Machine-learning estimates, not calculations

1. h-BN (P63/mmc), Al on B's site next to As on B's site: surrogate HSE06 (remark: shallow levels aren't counted) (0/1+) charge transition level above the VBM 2.56 eV
2. zircon-type ZrSiO₄, antimony–strontium complex (Sb_Zr–Sr_Zr): ML-HSE06 binding energy Eb for Sb_Zr (q = -1) + Sr_Zr (q = -2) ⇌ (Sb_Zr-Sr_Zr) (q = -3) (positive means attraction) -0.41 eV
3. rhombohedral LaAlO3 (R-3c), P on Al's site next to interstitial C: ML-HSE06 binding energy Eb for P_Al (q = +2) + Cᵢ (q = +4) ⇌ (P_Al-Cᵢ) (q = +6) (positive means attraction) -1 eV
4. ZrO2 (P21/c), Ag migration by the interstitial mechanism, monoclinic, charge 0: ML-predicted r²SCAN migration barrier 1.98 eV
5. CuAu-I ordered In₀.₅Ga₀.₅As, zirconium–oxygen complex (Zr_Ga–Oᵢ), long-range-ordered alloy: ML-estimated HSE06 binding energy Eb for EF at midgap (positive means attraction) 0.35 eV
6. C (Fd-3m), P on C's site next to interstitial vanadium (V, which isn't a vacancy): ML-HSE06 binding energy Eb for EF at the CBM (positive means attraction) 2.62 eV
7. 2H-molybdenum(IV) sulfide (No. 194), boron–iron complex (B_Mo–Fe_Mo): ML-predicted HSE06 binding energy Eb for neutral defects (positive means attraction) 0.09 eV
8. 4H-silicon carbide (No. 186), silver–vacancy complex (Ag_Si–V_C): ML-predicted HSE06 (remark: shallow levels aren't counted) (3-/2-) charge transition level above the VBM 3.14 eV
9. zinc blende ZnS (No. 216), Brᵢ diffusion, charge state -1: ML-HSE06 migration barrier 0.65 eV
10. α-quartz silicon dioxide (No. 154), arsenic–sodium complex (As_Si–Na_Si): ML-predicted HSE06 binding energy Eb for neutral defects (positive means attraction) 4.51 eV
11. GaN (gallium(III) nitride), hafnium–scandium complex (Hf_Ga–Sc_Ga): ML-estimated HSE06 binding energy Eb for neutral defects (positive means attraction) 0.1 eV
12. GaP (F-43m), Hf migration by the interstitial mechanism, zinc-blende, charge +2: ML-estimated r²SCAN migration barrier 1.59 eV
13. Si (Fd-3m), Fe migration by the interstitial mechanism, diamond-cubic, charge +3: ML-r²SCAN migration barrier 0.88 eV
14. zircon-type hafnium orthosilicate, manganese–nitrogen complex (Mn_Si–Nᵢ): ML-estimated HSE06 (remark: shallow levels aren't counted) (2+/3+) charge transition level above the VBM 0.79 eV
15. AlN (aluminum nitride), sulfur–chlorine complex (S_N–Clᵢ): estimated HSE06 (remark: shallow levels aren't counted) (1+/2+) charge transition level below the CBM 3.08 eV
16. diamond-cubic Ge (Fd-3m), vacancy of Ge next to interstitial K: estimated HSE06 (remark: shallow levels aren't counted) (1-/0) charge transition level below the CBM 0.66 eV
17. ZnSe (zinc(II) selenide), Taᵢ diffusion, charge state +4: ML-predicted r²SCAN migration barrier 1.56 eV
18. ZnTe (zinc telluride), Sᵢ diffusion, charge state 0: ML-r²SCAN migration barrier 0.6 eV
19. GaSb (gallium antimonide), fluorine–tellurium complex (F_Sb–Te_Sb): ML-predicted HSE06 binding energy Eb for EF at midgap (positive means attraction) 0.46 eV
20. monoclinic hafnium dioxide, beryllium–lanthanum complex (Be_Hf–La_Hf): ML-predicted HSE06 (remark: shallow levels aren't counted) (1+/2+) charge transition level above the VBM 0.16 eV
21. fluorite-type calcium fluoride (No. 225), migration of the Cl_F–V_F pair, charge state -1: surrogate HSE06 migration barrier 2.9 eV
22. bixbyite scandium(III) oxide (No. 206), Nᵢ diffusion, charge state -1: ML-r²SCAN migration barrier 1.51 eV
23. GaAs (gallium(III) arsenide), carbon–chromium complex (C_As–Crᵢ): ML-HSE06 binding energy Eb for C_As (q = -1) + Crᵢ (q = +1) ⇌ (C_As-Crᵢ) (q = 0) (positive means attraction) 0.53 eV
24. alpha-quartz germanium oxide (No. 152), germanium–potassium complex (Geᵢ–Kᵢ): ML-estimated HSE06 (remark: shallow levels aren't counted) (1-/1+) charge transition level above the VBM 4.9 eV
25. alpha-Al2O3 (R-3c), C on O's site next to Sn on Al's site: ML-predicted HSE06 binding energy Eb for C_O (q = +3) + Sn_Al (q = +1) ⇌ (C_O-Sn_Al) (q = +4) (positive means attraction) -0.86 eV
26. anatase TiO2 (I41/amd), Be on Ti's site next to F on O's site: surrogate HSE06 binding energy Eb for Fermi level at the host's own trapped hole's level (positive means attraction) 0.34 eV
27. monoclinic ordered Hf₀.₅Zr₀.₅O₂ (No. 7), scandium–tungsten complex (Sc_Hf–W_Hf), long-range-ordered alloy: ML-predicted HSE06 (remark: shallow levels aren't counted) (0/1+) charge transition level above the VBM 3.25 eV
28. bixbyite indium sesquioxide (No. 206), fluorine–manganese complex (Fᵢ–Mnᵢ): surrogate HSE06 binding energy Eb for Fᵢ (q = -1) + Mnᵢ (q = +2) ⇌ (Fᵢ-Mnᵢ) (q = +1) (positive means attraction) 1 eV
29. InP (indium(III) phosphide), titanium–vacancy complex (Ti_In–V_P): ML-HSE06 binding energy Eb for Ti_In (q = 0) + V_P (q = +1) ⇌ (Ti_In-V_P) (q = +1) (positive means attraction) 0.38 eV
30. InGaZnO4 (P2/m), Fe on In's site next to Re on In's site, an ordered alloy: ML-estimated HSE06 binding energy Eb for neutral defects (positive means attraction) 0.88 eV
31. ZnO (zinc(II) oxide), carbon–zinc complex (C_Zn–Znᵢ): ML-predicted HSE06 binding energy Eb for C_Zn (q = 0) + Znᵢ (q = +2) + e⁻ ⇌ (C_Zn-Znᵢ) (q = +1) (positive means attraction) 2.38 eV
32. monoclinic gallia, cadmium–molybdenum complex (Cd_Ga–Mo_Ga): ML-estimated HSE06 (remark: shallow levels aren't counted) (0/1+) charge transition level above the VBM 2.46 eV